formula, symmetry, theory, result
LaSc2Fe5, R3m, ML-r²SCAN, mass density 6.1 g/cc
CaSnAs2O8, I-4m2, ML-r²SCAN, largest ωLO among the polar modes 949 cm^-1
Sn4AuBa3La2, P-4m2, ML-r²SCAN, interband part of Im ε(ω) at a photon energy of 2 eV 15
PdMgCaO4, Imma, ML-r2SCAN+U, estimated change in band gap per unit volumetric strain -0.9 eV